crystal & space group & case & method & work function [eV] \\
\hline
TaNb2Ag & Cmmm & (112) surface & ML-DFT-r2SCAN & 4.39 \\
Ta$_{4}$NC$_{3}$(10$\bar{1}$2) surface & P6$_{3}$/mmc & - & ML-DFT-r2SCAN & 3.97 \\
Sc$_{3}$Mo$_{8}$O$_{16}$ (scandium molybdenum oxide) & R$\bar{3}$m & (0001) surface & ML-DFT-r2SCAN & 4.71 \\
TiSe$_{3}$ (titanium selenide) & Cmcm & (1 1 1) surface & ML-r²SCAN+rVV10 & 5.18 \\